- amorphous SiO2/HfO2 with an oxide layer of 50% Mg and 50% Pm: ML-r2SCAN (remark: a learned potential made the glass; this method failed a lab check; the HfO2 is largely crystalline) change in threshold voltage -0.460 V
- Pnma MoO3(100) on I-42d AgSiS2(101): ML-r2SCAN+rVV10 with HSE06 band edges valence band lineup (MoO3 measured from AgSiS2) -2.41 eV